Estimates for ideal, clean interfaces

| formula | theory | remark | work of separation [J m⁻²] |
|---|---|---|---|
| pentaniobium trisilicide (101) on YPt2(110) | ML-predicted r2SCAN+rVV10 | - | 3.58 |
| cadmium(0001) on Nb5Ge3(101) | ML-predicted r2SCAN+rVV10 | - | 2.18 |
| rock-salt niobium nitride (100) on LiZn(100) | ML-predicted r2SCAN+rVV10 | - | 2.03 |
| Ti8C5(01-15) on indium phosphide (110) | ML-predicted r2SCAN+rVV10 | this method failed a lab check: work of separation | 2.23 |
| N-terminated Ti3AlN(111) (antiperovskite structure) with an iridium(111) overlayer | ML-predicted r2SCAN+rVV10 | this method has passed no lab check, and failed one on pairs that react | 4.33 |
| Cccm SrGa2Te4(110) on R3m InSe(0001) | ML-predicted r2SCAN+rVV10 | - | 0.16 |
| Li(110) on Mo2N(101) (anti-anatase structure) | ML-predicted r2SCAN+rVV10 | this method has passed no lab check, and failed one on pairs that react | 2.51 |
| tantalum disilicide (0001) on praseodymium oxytelluride (101) | ML-predicted r2SCAN+rVV10 | this method failed a lab check: work of separation | 1.11 |
| P63/mmc Os(0001) on I4/mcm Mo5Si3(100) | ML-predicted r2SCAN+rVV10 | - | 5.02 |
| Zr9S2(001) on LiTl(100) | ML-predicted r2SCAN+rVV10 | - | 2.41 |
| I4/mcm Co2B(101) on R-3m RbYS2(0001) | ML-predicted r2SCAN+rVV10 | this method failed a lab check: work of separation | 0.34 |
| F-43m BeSe(111)A on R-3m Ge4As2Te7(0001) | ML-predicted r2SCAN+rVV10 | - | 0.29 |